## crystalline Zr3OsC4/a-Al2O3, interfacial oxygen 7 nm⁻²
ML-r²SCAN results
remark: a learned potential made the glass; this method failed a lab check
effective work function: 4.34 eV

## La2Nb3CuNi3W (Cm)
ML-r²SCAN results
plasma frequency: 2.50 eV

## Dy2Ru3Ga (R-3m), (01-15) surface
ML-r²SCAN results
surface energy: 1.73 J/m2

## amorphous Fe83S17
an ML model of a learned potential results
density: 4.17 g/cm³

## sodium metaphosphate (P-1), H(i) defect
ML-HSE results
remark: further charges may be stable
transition level above valence band (+1/0): 4.48 eV

## Pb8I7Br16F(312) surface (P-1)
ML-r2SCAN+rVV10 results
surface energy: 0.18 J/m2

## Ca2SeS (R-3m), P(S) defect
an ML model of the study of a defect (r2SCAN+rVV10, against HSE06's band edges) results
remark: further charges may be stable
defect's formation energy in mid-gap, under the growth that favours it: 0.60 eV

## AlMn/a-SiO2
ML-r²SCAN results
remark: a learned potential made the glass; this method failed a lab check
effective work function: 3.95 eV

## orthorhombic Pt2Ge3(100) with a tetragonal Cu2ZnGeS4(001) overlayer
ML-r2SCAN+rVV10 results
remark: this method failed a lab check
work of separation: 1.44 J/m²

## NiAl on top of AlGaN2(10-10)
ML-r²SCAN results
interface energy: 1.63 J/m²

## amorphous S48Sb33Te19
an ML model of a learned potential results
density: 4.60 g/cm³

## amorphous Ga15Ge27S12Sb12Se34
ML-r2SCAN+D3 results
remark: a learned potential made the glass
formation energy: -0.24 eV/atom

## cubic ScPd3(100) contact to orthorhombic Ca2Ge(001)
ML-r2SCAN+rVV10 with HSE06 band edges results
remark: this method failed a lab check
electron barrier: 0.66 eV

## Au(111) contact to Bi2Te3 monolayer
ML-r2SCAN+rVV10 with HSE06 band edges results
remark: this method failed a lab check
electron barrier: -0.60 eV

## PtSi15B8P8 (C2), V(Si)^{0} defect, Si-rich
ML-r²SCAN results
defect formation energy: 2.07 eV

## Ti5Sb3Se (Pca2_1)
ML-r²SCAN results
shear modulus: 57 GPa

## fcc Ni(110) with a hexagonal AlN(10-10) overlayer, fit 2
ML-r2SCAN+rVV10 results
remark: this method failed a lab check
work of separation: 2.88 J/m²

## PbHf0.75Sn0.25O3/LaScO3 on LaInO3(001)
an ML model of a dielectric-dependent hybrid + spin-orbit coupling results
remark: this method failed a lab check
hole barrier from the first layer into the second: 0.64 eV

## Rb6O(AsO4)Cl (F-43m), V(O)^{0} defect, O-rich
ML-r²SCAN results
defect formation energy: 2.25 eV

## Al6Ga13Ag2Ir4 (Cmc2_1)
ML-r²SCAN results
bulk modulus: 117 GPa

## PbSn0.5Ti0.5O3/SrHf0.5Sn0.5O3 interface grown on BaSnO3(001)
an ML model of a dielectric-dependent hybrid + spin-orbit coupling results
remark: this method failed a lab check
electron barrier from the first layer into the second: 2.25 eV

## hexagonal NbN(10-11) contact to perovskite NdScO3(101)
ML-r2SCAN+rVV10 with HSE06 band edges results
remark: this method failed a lab check; 4f levels left out
electron barrier: 1.73 eV

## CsMg5H11 (P2_1)
ML-r2SCAN+rVV10 results
estimated band gap: 3.55 eV

## Fd-3m YPt2(110) on F-43m BeSe(110)
ML-r2SCAN+rVV10 with HSE06 band edges results
remark: this method failed a lab check
electron barrier: 1.61 eV